Surrogate-model predictions

fcc Ni (100) on SiO2 (100) (P41212)
functional: estimated r²SCAN+rVV10
remark: this method failed a lab check: work of separation
W_sep: 2.3 J m-2

cubic PbSe (110) on rhombohedral LaAlO3 (10-14)
functional: estimated r²SCAN+rVV10
W_sep: 0.7 J m-2

orthorhombic Fe3Al2Si4 (001) on orthorhombic Nb3B4 (001)
functional: estimated r²SCAN+rVV10
W_sep: 4.6 J m-2

C15 MgCu2 (111) on cubic Ir (111)
functional: estimated r²SCAN+rVV10
W_sep: 4.1 J m-2

tetragonal Ti2N (210) on orthorhombic CrSBr (001)
functional: estimated r²SCAN+rVV10
remark: this method failed a lab check: work of separation
W_sep: 0.7 J m-2

Re (0001) bonded to S-terminated Ti2SC (0001)
functional: estimated r²SCAN+rVV10
remark: this method has passed no lab check, and failed one on pairs that react
W_sep: 2.7 J m-2

antiperovskite K3OI (100) on cubic RbAu (110)
functional: estimated r²SCAN+rVV10
W_sep: 0.4 J m-2

Pmc21 AlGaN2(100) [wurtzite (11-20)] on R-3 CaPdF6(01-12)
functional: estimated r²SCAN+rVV10
W_sep: 2.6 J m-2

Fm-3m LaBi(100) on Fm-3m PbSe(100)
functional: estimated r²SCAN+rVV10
remark: this method failed a lab check: work of separation
W_sep: 0.7 J m-2

F-43m BP(111)A on F-43m GaN(111)A
functional: estimated r²SCAN+rVV10
W_sep: 4.2 J m-2

Pnma La2TiO5(001) on Cmc21 Sr2Nb2O7(010)
functional: estimated r²SCAN+rVV10
W_sep: 1.5 J m-2

cubic ScAl3 (100) on hexagonal MoN (10-10)
functional: estimated r²SCAN+rVV10
W_sep: 3.4 J m-2

cubic TaC (100) on rhombohedral AgInO2 (01-12)
functional: estimated r²SCAN+rVV10
remark: this method failed a lab check: work of separation
W_sep: 2.1 J m-2

trigonal Si3N4 (10-10) on cubic LiBr (110)
functional: estimated r²SCAN+rVV10
W_sep: 1.3 J m-2

P-6m2 WC(11-20) on P4/mmm Ca3BN3(110)
functional: estimated r²SCAN+rVV10
remark: this method failed a lab check: work of separation
W_sep: 2 J m-2

orthorhombic LiB3O5 (100) on orthorhombic antiperovskite Sr3SiO (100)
functional: estimated r²SCAN+rVV10
W_sep: 1.1 J m-2